Ge₂Zn (I4/mcm); ML-r2SCAN; reflectance (λ = 450 nm): 67 %
B₆Hf₂Th (P6/mmm); ML-r2SCAN; reflectance (λ = 450 nm): 48 %
MgZnAg3 (C2/c); ML-r2SCAN; reflectance (λ = 450 nm): 67 %
AgAl₂InSc₄ (R3̄m); ML-r2SCAN; reflectance (λ = 450 nm): 49 %
Y5Ni6In11 (Cmmm); ML-r2SCAN; reflectance (λ = 450 nm): 49 %
La3Au2Ga9 (Immm); ML-r2SCAN; reflectance (λ = 450 nm): 60 %
C₂Hf₄InO (P6̄m2); ML-r2SCAN; reflectance (λ = 450 nm): 45 %
In2Ga2Sn (C2/m); ML-r2SCAN; reflectance (λ = 450 nm): 84 %
Hf₈InZn₄ (C2/m); ML-r2SCAN; reflectance (λ = 450 nm): 51 %
B₂NRh₂Sr (I4/mmm); ML-r2SCAN; reflectance (λ = 450 nm): 46 %
Ca₄Pt₁₅Rh₁₅Zr₆ (P31m); ML-r2SCAN; reflectance (λ = 450 nm): 56 %
FeIr₅Pt₃V₂W (R3̄m); ML-r2SCAN; reflectance (λ = 450 nm): 64 %
Mg16In4Ga4PdPt7 (P-6m2); ML-r2SCAN; reflectance (λ = 450 nm): 60 %
CaAgZn2Ga2 (P-3m1); ML-r2SCAN; reflectance (λ = 450 nm): 58 %
GdMg2Ga2 (Pmmm); ML-r2SCAN; reflectance (λ = 450 nm): 56 %
AgGa₅Zn₄ (C2/m); ML-r2SCAN; reflectance (λ = 450 nm): 82 %
PdRu₂Sb (Cmcm); ML-r2SCAN; reflectance (λ = 450 nm): 55 %
Ge₄InPd₃Sr₂ (P4̄m2); ML-r2SCAN; reflectance (λ = 450 nm): 40 %
RhRu6Al5 (Cmmm); ML-r2SCAN; reflectance (λ = 450 nm): 46 %
ZrPd3Bi4 (Immm); ML-r2SCAN; reflectance (λ = 450 nm): 55 %
BaGe₄Mg₂ (Immm); ML-r2SCAN; reflectance (λ = 450 nm): 49 %
HfRhSb (Pnma); ML-r2SCAN; reflectance (λ = 450 nm): 47 %
Mg₄Y₃ (P6₃/m); ML-r2SCAN; reflectance (λ = 450 nm): 56 %
AgAlZn₂ (P4/mmm); ML-r2SCAN; reflectance (λ = 450 nm): 80 %